Estimates from a network trained on simulations for materials that may not exist (not first-principles results):

At the ML-RPBE level, a (011)-oriented surface of OsCuO4 (Cmmm) shows an adsorption energy of S by RPBE of 0.55 eV.
At the ML-r2SCAN meta-GGA level, MnIn9Cu3As4Pt13 (F-43m) shows a shear modulus of 35.9 GPa.
According to ML-r2SCAN meta-GGA, a dilute Ge dopant in molybdenum (Im-3m) has a heat of solution from its element of -0.04 eV.
According to ML-RPBE, a (111)-oriented surface of Y2PbS4 (Fd-3m) has an adsorption energy of H by RPBE of 0.64 eV.
According to an ML model of a dielectric-dependent hybrid + spin-orbit coupling, the Sr0.5Pb0.5Zr0.25Ge0.75O3/PbTiO3 interface, strained to LSAT (001) (remark: this method failed a lab check) has a hole barrier from the first layer into the second of -0.45 eV.
According to ML-HSE06 hybrid DFT, a (011)-oriented surface of TaAl3O7 (C2221) (from the bulk band edges) has an ionization energy of 8.28 eV.
At the ML-r2SCAN+rVV10 level, C5H8ClN5O6 (P-1) shows a mean electron effective mass of 6.7 m_e.
At the ML-r2SCAN+rVV10 with HSE06 band edges level, TiO2(100) (P42/mnm) contacted by hexagonal Ti(10-11) (remark: this method failed a lab check) shows an electron barrier of 0.43 eV.
At the ML-r2SCAN meta-GGA level, SnNb2Hf (P4/mmm) shows a plasma frequency of 3.99 eV.
According to ML-r2SCAN meta-GGA, the Pd host with Si solute at T = 550 K has a free energy of segregation to grain boundaries of -0.94 eV.
According to ML-r2SCAN+rVV10 with HSE06 band edges, the Cu(001)/fluorite-type ThO2(111) interface has an electron barrier of 2.36 eV.
At the ML-r2SCAN+rVV10 level, cubic Ag(110) deposited on hexagonal LaSeF(10-12), lattice match 2 (remark: this method failed a lab check) shows a work of separation of 0.90 J/m².